InGaP (18.75% In)–In0.125Al0.4375Ga0.4375As heterointerface, strained to GaAs (001)
functional: ML-HSE06+SOC
remark: this method failed a lab check
band offset VBM(first layer) − VBM(second layer): -0.2 eV

In0.0625Al0.0625Ga0.875Sb–In0.25Al0.75As0.25Sb0.75 heterointerface, strained to In0.75Al0.25As (001)
functional: ML-HSE06+SOC
remark: this method failed a lab check
band offset VBM(first layer) − VBM(second layer): 0.4 eV

In0.4375Al0.5625As0.5625Sb0.4375/Al0.5Ga0.5Sb on AlAs0.1875Sb0.8125(001)
functional: ML-HSE06+SOC
remark: this method failed a lab check
band offset VBM(first layer) − VBM(second layer): -0.4 eV

SiGe (25% Ge)–Si heterointerface, strained to GaAs (001)
functional: ML-HSE06+SOC
remark: this method failed a lab check
band offset VBM(first layer) − VBM(second layer): 0.1 eV

InAlP (56.25% In)–GaPSb (43.75% Sb) heterointerface, strained to AlAs0.75P0.25 (001)
functional: ML-HSE06+SOC
remark: this method failed a lab check
band offset VBM(first layer) − VBM(second layer): -1.0 eV

MgS/Zn0.4375Cd0.5625S on GaAs(110)
functional: ML-HSE06+SOC
remark: this method failed a lab check
band offset VBM(first layer) − VBM(second layer): -1.0 eV

In0.6875Ga0.3125As0.625Sb0.375–InAlP (75% In) heterointerface, strained to InP (110)
functional: ML-HSE06+SOC
remark: this method failed a lab check
band offset VBM(first layer) − VBM(second layer): 1.1 eV

Al0.125Ga0.875As/Al0.875Ga0.125As0.625Sb0.375 on GaAs(001)
functional: ML-HSE06+SOC
remark: this method failed a lab check
band offset VBM(first layer) − VBM(second layer): -0.3 eV

In0.75Ga0.25P/Al0.5625Ga0.4375As0.125Sb0.875 on AlSb(001)
functional: ML-HSE06+SOC
remark: this method failed a lab check
band offset VBM(first layer) − VBM(second layer): -0.4 eV

InGaAs (62.5% In)–InGaSb (50% In) heterointerface, strained to In0.5Al0.5As (001)
functional: ML-HSE06+SOC
remark: this method failed a lab check
band offset VBM(first layer) − VBM(second layer): -1.0 eV

InGaAs (37.5% In)–InSb heterointerface, strained to InP (001)
functional: ML-HSE06+SOC
remark: this method failed a lab check
band offset VBM(first layer) − VBM(second layer): -1.1 eV

In0.375Ga0.625As0.875Sb0.125/Al0.5625Ga0.4375As0.25Sb0.75 on InP(001)
functional: ML-HSE06+SOC
remark: this method failed a lab check
band offset VBM(first layer) − VBM(second layer): -0.3 eV

CdSeTe (31.25% Te)–MgSTe (56.25% Te) heterointerface, strained to CdSe0.6875Te0.3125 (001)
functional: ML-HSE06+SOC
remark: this method failed a lab check
band offset VBM(first layer) − VBM(second layer): 0.4 eV

Hg0.625Mg0.375Se/In0.25Al0.75As on GaSb(001)
functional: ML-HSE06+SOC
remark: this method failed a lab check
band offset VBM(first layer) − VBM(second layer): -0.5 eV

ZnCdTe (31.25% Zn)–AlAsSb (31.25% Sb) heterointerface, strained to MgS0.0625Te0.9375 (001)
functional: ML-HSE06+SOC
remark: this method failed a lab check
band offset VBM(first layer) − VBM(second layer): -0.3 eV

AlAsP (81.25% P)–InAlP (18.75% In) heterointerface, strained to GaAs (110)
functional: ML-HSE06+SOC
remark: this method failed a lab check
band offset VBM(first layer) − VBM(second layer): 0.0 eV